Surrogate-model predictions

Within surrogate r2SCAN+rVV10, Pm-3m Pd3Sn(100) on P63mc MoN(10-10) is found to have an interface separation energy of 3.4 J/m2.
Fm-3m Co2MnSi(110) on I-42d MgGeP2(001) was studied in surrogate r2SCAN+rVV10 (remark: this method failed a lab check: work of separation), where its interface separation energy equals 2.4 J/m2.
the cubic MgPd(110)/tetragonal AlInAs2(100) [zincblende (110)] interface was studied in surrogate r2SCAN+rVV10 (remark: this method failed a lab check: work of separation), where its interface separation energy equals 1.4 J/m2.
Within surrogate r2SCAN+rVV10, the β′-TaRu(101)/tetragonal Sr4As2O(101) interface (remark: this method failed a lab check: work of separation) is found to have an interface separation energy of 1.8 J/m2.
the tetragonal NbAs(001)/orthorhombic BaSiO3(001) interface was studied in surrogate r2SCAN+rVV10 (remark: this method failed a lab check: work of separation), where its interface separation energy equals 1 J/m2.
I-42d ZnSiAs2(101) on F-43m CdS(100) was studied in surrogate r2SCAN+rVV10, where its interface separation energy equals 0.8 J/m2.
the bcc Na(110)/cubic YB12(100) interface was studied in surrogate r2SCAN+rVV10, where its interface separation energy equals 1.4 J/m2.
the tetragonal YB4(001)/pyrochlore Bi2Ir2O7(100) interface was studied in surrogate r2SCAN+rVV10, where its interface separation energy equals 3.6 J/m2.
Fm-3m TaC(100) on Pmmm KAuO2(001) was studied in surrogate r2SCAN+rVV10 (remark: this method failed a lab check: work of separation), where its interface separation energy equals 0.3 J/m2.
Within surrogate r2SCAN+rVV10, Im-3m K(110) on Pm-3m TmTl(111) is found to have an interface separation energy of 0.9 J/m2.
Within surrogate r2SCAN+rVV10, Bi(0001) on ScB2(10−11) (aluminium diboride structure) (remark: this method has passed no lab check, and failed one on pairs that react) is found to have a work of interfacial separation per unit area of 1.2 J/m2.
Fm-3m Co(110) on P63mc CdBr2(0001) was studied in surrogate r2SCAN+rVV10 (remark: this method failed a lab check: work of separation), where its interface separation energy equals 0.5 J/m2.